ML-HSE06 predicts that Sb2TeSe2 [R3m] has an ion-clamped dielectric constant of 24.6.

ML-r2SCAN predicts that Sr4HfTi3O12 [R3m] (remark: without LO-TO splitting) has a highest-frequency Γ mode without LO–TO splitting of 849 cm-1.

ML-r2SCAN+rVV10 predicts that the (010) surface of LiGd2Cd4AgTe4Se4 [Cm] has a surface energy per unit area of 0.54 J/m2.

ML-r2SCAN+rVV10 gives CsPdVS4 [I4/mcm] an electron effective mass of 1.45 m0.